## SbAsSeO2 [No. 4]
ML-r2SCAN meta-GGA results
ε_elec from r2SCAN: 5.4

## Rb3In(IO3)6 [No. 2]
ML-r2SCAN meta-GGA results
ε_elec from r2SCAN: 3.5

## Cu3Zn(OK)6Cl2 [No. 166]
ML-r²SCAN and HSE06 results
high-frequency dielectric constant: 2.9

## KH3F4 [No. 167]
ML-r2SCAN meta-GGA results
high-frequency dielectric constant: 1.9

## NaRhSnS4 [No. 1]
ML-HSE06 hybrid DFT results
high-frequency dielectric constant: 6.9

## AgAuS [No. 62]
ML-r2SCAN meta-GGA results
ε_elec from r2SCAN: 9

## C3H8N10O [No. 2]
ML-r2SCAN meta-GGA results
ε_elec from r2SCAN: 2.8

## CdGa2Se3 [No. 147]
ML-HSE06 hybrid DFT results
high-frequency dielectric constant: 6.7

## C19H14NP [No. 2]
ML-r²SCAN and r²SCAN+rVV10 results
high-frequency dielectric constant: 3.2

## CsGdZnTe3 [No. 63]
ML-r²SCAN+rVV10 and PBEsol results
high-frequency dielectric constant: 7.0

## ZnMn2As2 [No. 139]
ML-HSE06 hybrid DFT results
high-frequency dielectric constant: 13

## Y2Ti3Fe3Mo2O16 [No. 9]
ML-HSE06 hybrid DFT results
high-frequency dielectric constant: 5.5